{"compound": "Na2KFr2Br5", "space_group": "C2/m, monoclinic", "method": "ML-HSE06 hybrid DFT", "predicted bandgap [eV]": 5.0}
{"compound": "In10Po5Se4S6", "space_group": "I4_1md, tetragonal", "method": "ML-HSE06 hybrid DFT", "predicted bandgap [eV]": 1.6}